Approximate values from a learned model for real and hypothetical materials (not simulated directly)

* amorphous As26Sb6Te38Se30 (at.%): ML-r²SCAN+D3 (remark: a learned potential made the glass) formation energy per atom 0.04 eV atom⁻¹
* amorphous Ge28Si14Se58 (at.%): ML-r²SCAN+D3 (remark: a learned potential made the glass) formation energy per atom -0.25 eV atom⁻¹
* amorphous As51Mg24Y20Ta5 oxide: ML-DFT (r2SCAN) (remark: a learned potential made the glass) formation energy per atom -2.60 eV atom⁻¹
* amorphous Si0.74Sr0.16Ti0.1O1.315N0.35: ML-DFT (r2SCAN) (remark: a learned potential made the glass) formation energy per atom -2.58 eV atom⁻¹
* amorphous Cu34Si35Ta31 oxide: ML-DFT (r2SCAN) (remark: a learned potential made the glass) formation energy per atom -2.62 eV atom⁻¹
* amorphous Ge62Si20Se18: ML-r²SCAN+D3 (remark: a learned potential made the glass) formation energy per atom -0.11 eV atom⁻¹
* amorphous (Ga2O3)0.675(MgO)0.246(Y2O3)0.079: ML-DFT (r2SCAN) (remark: a learned potential made the glass) formation energy per atom -2.44 eV atom⁻¹
* amorphous Ga11Ge39Si27Se23 (at.%): ML-r²SCAN+D3 (remark: a learned potential made the glass) formation energy per atom -0.17 eV atom⁻¹
* amorphous Si72Al22Ti6 oxynitride with 27% N: ML-DFT (r2SCAN) (remark: a learned potential made the glass) formation energy per atom -2.38 eV atom⁻¹
* amorphous Al42As37Ti21 oxynitride with 8% N: ML-DFT (r2SCAN) (remark: a learned potential made the glass) formation energy per atom -2.55 eV atom⁻¹
* amorphous (Al2O3)0.3(SiO2)0.571(Sc2O3)0.129: ML-DFT (r2SCAN) (remark: a learned potential made the glass) formation energy per atom -3.13 eV atom⁻¹
* amorphous (SiO2)0.765(La2O3)0.179(Ta2O5)0.056: ML-DFT (r2SCAN) (remark: a learned potential made the glass) formation energy per atom -3.16 eV atom⁻¹